Machine-learning estimates, not calculations

We ran surrogate r2SCAN+rVV10 on Y3Ge5(011) (Fdd2) on top of TlBr(110) (Pm-3m) (remark: this method failed a lab check: work of separation) and found that its work of separation is 0.81 J m-2.

We ran surrogate r2SCAN+rVV10 on CaAgAs(10-10) (P-62m) on top of SrGa4O7(110) (C2/c) and found that its work of separation is 1.37 J m-2.

When Li3NbO4(100) (I-43m) on top of AgLaOS(001) (P4/nmm) is calculated with surrogate r2SCAN+rVV10, the work of separation is 0.73 J m-2.

We ran surrogate r2SCAN+rVV10 on TiSi2(001) (Fddd) on top of InSe(0001) (P63/mmc) (remark: this method failed a lab check: work of separation) and found that its work of separation is 0.55 J m-2.

We ran surrogate r2SCAN+rVV10 on Sr(001) on SnO2(100) (rutile structure) (remark: this method failed a lab check: a work of adhesion's change between two substrates) and found that its work of separation is 2.29 J m-2.

We ran surrogate r2SCAN+rVV10 on Pt2Ge(10-10) (P-62m) on top of TiSi(210) (Pnma) and found that its work of separation is 3.31 J m-2.

We ran surrogate r2SCAN+rVV10 on ThGe(100) (Fm-3m) on top of SrIn2P2(0001) (P63/mmc) (remark: this method failed a lab check: work of separation) and found that its work of separation is 1.57 J m-2.

We ran surrogate r2SCAN+rVV10 on Cu(111) on HfSi2(111) (C49 structure) (remark: this method has passed no lab check, and failed one on pairs that react) and found that its work of separation is 3.01 J m-2.

When Ra(100) (Im-3m) on top of Ti(10-10) (P63/mmc) is calculated with surrogate r2SCAN+rVV10, the work of separation is 1.39 J m-2.

We ran surrogate r2SCAN+rVV10 on Ni3N(10-11) (P6322) on top of Bi(01-12) (R-3m) and found that its work of separation is 2.52 J m-2.

We ran surrogate r2SCAN+rVV10 on P63/mmc Zr2InN(0001) on Pnma MoGe2(001) and found that its work of separation is 3.88 J m-2.

We ran surrogate r2SCAN+rVV10 on Ir(111) (Fm-3m) on top of YSi2(103) (I41/amd) and found that its work of separation is 3.89 J m-2.

We ran surrogate r2SCAN+rVV10 on VNi3(001) (I4/mmm) on top of Ba2ZnSb2(010) (Ibam) (remark: this method failed a lab check: work of separation) and found that its work of separation is 1.71 J m-2.

We ran surrogate r2SCAN+rVV10 on TlCl(110) (Pm-3m) on top of Li2Se(110) (Fm-3m) and found that its work of separation is 0.5 J m-2.

When P63/mmc Ti3Al(0001) on I4/mmm Rb2HgO2(001) is calculated with surrogate r2SCAN+rVV10 (remark: this method failed a lab check: work of separation), the work of separation is 0.44 J m-2.

We ran surrogate r2SCAN+rVV10 on Ho(0001) (P63/mmc) on top of HfSi(110) (Pnma) and found that its work of separation is 2.88 J m-2.

When Au(100) (Fm-3m) on top of ScTaO4(110) (P2/c) is calculated with surrogate r2SCAN+rVV10 (remark: this method failed a lab check: work of separation), the work of separation is 0.69 J m-2.

We ran surrogate r2SCAN+rVV10 on P63/mmc MnBi(10-10) on P3121 B2O3(01-11) (remark: this method failed a lab check: work of separation) and found that its work of separation is 0.22 J m-2.

When Ti(0001) (P63/mmc) on top of ZrSi(010) (Cmcm) is calculated with surrogate r2SCAN+rVV10, the work of separation is 4.3 J m-2.

When Ga2AsP(100) (P-4m2) [zincblende (110)] on top of Sb2AsS2(20-1) (C2/m) is calculated with surrogate r2SCAN+rVV10, the work of separation is 0.41 J m-2.

When Hf3Te2(001) (I4/mmm) on top of TaB(111) (Cmcm) is calculated with surrogate r2SCAN+rVV10, the work of separation is 1.11 J m-2.

When P63/mmc Ti2GaN(0001) on P63/mmc MoTe2(0001) is calculated with surrogate r2SCAN+rVV10 (remark: this method failed a lab check: work of separation), the work of separation is 1.89 J m-2.

When TiC(100) (Fm-3m) on top of GeO2(100) (P42/mnm) is calculated with surrogate r2SCAN+rVV10 (remark: this method failed a lab check: work of separation), the work of separation is 0.53 J m-2.

We ran surrogate r2SCAN+rVV10 on Nb2Se9(010) (P-1) on top of TlF(100) (Pbcm) and found that its work of separation is 0.21 J m-2.